Surrogate-model predictions for known or invented materials

compound; space group; theory; heat of formation [eV per atom]
ScHf3Ti2; P-62m; ML-r2SCAN; 0.05
Cd3(SO3)2Cl2; Fm-3m; ML-r2SCAN; -1.38